ML-DFT (r2SCAN) gives RhPd3Sn4 (space group P2/m) (remark: probably metallic, and in good metals electrons carry most of the heat) a κ_min of 0.644 W/(m·K).
ML-DFT (r2SCAN) gives PtRhTe3 (space group P6_3mc, No. 186) a spectral reflectance R(λ) at 450 nm of 54.2 %.
ML-r²SCAN with spin–orbit coupling predicts that K2Cr2Ga2GeS9 (space group P-1) has an electronic band gap at the r2SCAN+SOC level of 2.07 eV.
ML-r²SCAN+rVV10 gives CaInCu2I2Br2 (space group P1, No. 1) a predicted lowest direct bandgap including spin-orbit interaction of 1.77 eV.